Neural-network predictions for real and hypothetical materials (not calculations).

[ML-DFT (r2SCAN)] ordered Sr0.375Ca2.625N2 (Ibca), neutral missing N atom, in the nitrogen-rich limit: defect formation energy = 2.00 eV
[ML-DFT (r2SCAN)] Ga7Pt3 (Im-3m), neutral missing Pt atom, in the platinum-rich limit: defect formation energy = 2.56 eV
[ML-r2SCAN+rVV10] ordered Mg0.8Cd0.2Se (P3m1), neutral missing Se atom, in the selenium-rich limit: defect formation energy = 3.00 eV
[ML-r2SCAN+rVV10] ordered Mg0.2Cd0.8S (I-4), neutral missing Mg atom, in the magnesium-rich limit: defect formation energy = 6.18 eV
[ML-DFT (r2SCAN)] Ge5La3Mn (P-62m), neutral missing Mn atom, in the manganese-rich limit: defect formation energy = 0.16 eV
[ML-DFT (r2SCAN)] magnetoplumbite-type Ga12O19Pb, neutral missing O atom, in the oxygen-rich limit: defect formation energy = 4.48 eV
[ML-DFT (r2SCAN)] LaN2Ta (Pnma), neutral missing N atom, in the nitrogen-rich limit: defect formation energy = 3.38 eV
[ML-DFT (r2SCAN)] Zn2MoO5 (C2/c), neutral Mo vacancy, Mo-rich: defect formation energy = 12.15 eV
[ML-DFT (r2SCAN)] ZnGa4P4S (R3m), neutral Ga vacancy, Ga-rich: defect formation energy = 4.30 eV
[ML-DFT (r2SCAN)] VWReB6 (R-3m), neutral V vacancy, V-rich: defect formation energy = 2.67 eV
[ML-DFT (r2SCAN)] MgHf3P4 (P2/c), neutral Hf vacancy, Hf-rich: defect formation energy = 3.11 eV
[ML-DFT (r2SCAN)] CuNb2Si (P2_1/m), neutral missing Cu atom, in the copper-rich limit: defect formation energy = 1.63 eV